formula  space group  functional  second-order elastic constant C13 [GPa]
LaNb₂B₆  P6/mmm  ML-r2SCAN  129
ZnTi₄C₃  P6₃/mmc  ML-r2SCAN  69
BiTi₄GeP₂  P-6m2  ML-r2SCAN  91
AlIn₈Ca₂  P4/mmm  ML-r2SCAN  35
Rh₃FeTi₇Zr₄  Pmma  ML-r2SCAN  100
ScTe₂Ge  P4/mmm  ML-r2SCAN  31
Sc₁₂TeRu₁₀W  Cmmm  ML-r2SCAN  94
Ir₃BiZr₁₀  P2₁/m  ML-r2SCAN  87